Surrogate-model predictions

cubic Mo(100) on orthorhombic Mo2C(010)
functional: surrogate r²SCAN+rVV10
work of separation (WoS): 4.95 J/m^2

Fd-3m LaMg2(111) on Im-3m Ta(111)
functional: surrogate r²SCAN+rVV10
work of separation (WoS): 2.73 J/m^2

Pna21 BiInO3(100) on Fd-3m CoAl2O4(110)
functional: surrogate r²SCAN+rVV10
work of separation (WoS): 2.67 J/m^2

hexagonal WN(0001) on hexagonal BN(0001)
functional: surrogate r²SCAN+rVV10
remark: this method failed a lab check: work of separation
work of separation (WoS): 0.8 J/m^2

Fm-3m PtIn2(110) on F-43m ScNiBi(110)
functional: surrogate r²SCAN+rVV10
remark: this method failed a lab check: work of separation
work of separation (WoS): 2.37 J/m^2

Li(110) on GaN(11−20) (wurtzite structure)
functional: surrogate r²SCAN+rVV10
remark: this method failed its lab check
interfacial cleavage energy: 1.84 J/m^2

B-terminated MgB2(10−14) (aluminium diboride structure)–Ce(111) interface
functional: surrogate r²SCAN+rVV10
remark: this method has passed no lab check, and failed one on pairs that react
interfacial cleavage energy: 2.7 J/m^2

TiSi2(010) [Cmcm] on cubic MgCu2(100)
functional: surrogate r²SCAN+rVV10
work of separation (WoS): 3.21 J/m^2

cubic MgCu2(100) on rhombohedral PtTe(0001)
functional: surrogate r²SCAN+rVV10
work of separation (WoS): 1.36 J/m^2

I4/mmm Y2BiO2(001) on Fm-3m Al(110)
functional: surrogate r²SCAN+rVV10
work of separation (WoS): 2.05 J/m^2

Pmmn RuB2(110) on P-3m1 Ni2In3(10-10)
functional: surrogate r²SCAN+rVV10
work of separation (WoS): 2.79 J/m^2

Pnma ZrGe(001) on Pm-3m VIr3(110)
functional: surrogate r²SCAN+rVV10
work of separation (WoS): 3.98 J/m^2